Estimated by a model fitted to DFT

Formula, Case, Theory, Remark, Result
bixbyite In2O3, S replacing an O atom next to a Zr atom occupying an In site, ML-estimated HSE06, shallow levels aren't counted, thermodynamic charge transition level (+5/+3) from the valence band 0.56 eV
zinc-blende GaAs, first-neighbour pair formed by the C_As substitutional defect and Cl occupying one As site, ML-estimated HSE06, -, binding energy of the 0 complex 0.4 eV
polar orthorhombic HfO2, nearest-neighbor pair of a W atom occupying a Hf site and a Si atom occupying a Hf site, estimated HSE06, -, neutral binding energy 0.14 eV
4H-SiC, 1NN complex of Mg substituting for Si with As occupying one Si site, ML-predicted HSE06, -, association energy for As_Si(+1) + Mg_Si(-1) → As_Si–Mg_Si(0) 0.55 eV